{"compound": "Li5Be11N9", "space_group": "R-3c", "method": "ML-DFT-r2SCAN", "shear modulus μ [GPa]": 130}
{"compound": "Pb3Zr2S7", "space_group": "Cmc21", "method": "ML-DFT-r2SCAN", "r2SCAN electronic dielectric constant": 9.4}
{"compound": "rhombohedral ordered Ta0.5Nb0.5MnB2", "space_group": "R3m, rhombohedral", "method": "ML-DFT-r2SCAN", "estimated VBM–CBM gap [eV]": 0.00}
{"compound": "tetragonal RhSbO4", "space_group": "I41md, tetragonal", "method": "ML-DFT-HSE06", "E_form [eV per atom]": -1.19}
{"compound": "monoclinic EuAsO2Br", "space_group": "P21/m, monoclinic", "method": "ML-r2SCANh", "E_form [eV per atom]": -2.08}
{"compound": "hexagonal Ag", "space_group": "P63/mmc, hexagonal", "system": "Si as a dilute alloying solute", "method": "ML-DFT-r2SCAN", "heat of solution ΔH_sol from the pure element [eV]": 0.79}
{"compound": "zinc-tellurium-selenium glass (17 at.% Zn, 55 at.% Te and 28 at.% Se)", "method": "ML-DFT-r2SCAN", "remark": "a learned potential made the glass", "low-frequency dielectric constant": 25.4}
{"compound": "rhombohedral SrGe(BO3)2", "space_group": "R-3, rhombohedral", "method": "ML-r2SCAN and r2SCAN+rVV10", "ion-clamped dielectric constant": 3.05}
{"compound": "TaNbO5", "space_group": "P21/c", "system": "(010) surface, from the bulk band edges", "method": "ML-DFT-HSE06", "VBM depth below vacuum [eV]": 9.02}
{"compound": "In0.75Ga0.25As0.9375P0.0625/In0.125Al0.0625Ga0.8125Sb heterostructure on a (001) Zn0.5Cd0.5Te substrate", "method": "ML-HSE06 with spin–orbit coupling", "remark": "this method failed a lab check", "barrier height for electrons going from In0.75Ga0.25As0.9375P0.0625 to In0.125Al0.0625Ga0.8125Sb [eV]": 0.78}
{"compound": "Si-Na-Al-O glass (cation ratio Si:Na:Al = 46:35:19)", "method": "ML-r2SCAN+rVV10", "remark": "a learned potential made the glass", "formation energy [eV per atom]": -2.86}
{"compound": "orthorhombic ZnSiSbP", "space_group": "I212121, orthorhombic", "method": "ML-DFT-r2SCAN", "r2SCAN electronic dielectric constant": 12.1}
{"compound": "monoclinic Ca3O2Br2", "space_group": "C2/m, monoclinic", "system": "(001) surface plane", "method": "ML-DFT-r2SCAN", "r2SCAN-calculated hydrogen adsorption energy ΔE_H [eV]": 1.36}
{"compound": "Ag2ZnSiSe4", "space_group": "I-4", "system": "N on Se's site", "method": "ML-DD-RSH-CAM", "remark": "further charges may be stable", "charge-state transition level (0/−1) referenced to the VBM [eV]": 0.34}
{"compound": "a-SiO2/(Sm,Sr)O_x/a-HfO2 (Sm:Sr = 75:25 in the interlayer)", "method": "ML-DFT-r2SCAN", "remark": "a learned potential made the glass; this method failed a lab check; the HfO2 is largely crystalline", "ΔV_th [V]": -0.714}
{"compound": "trigonal Cr2TiO8", "space_group": "P-3m1, trigonal", "method": "ML-r2SCAN+U+rVV10", "estimated VBM–CBM gap [eV]": 2.00}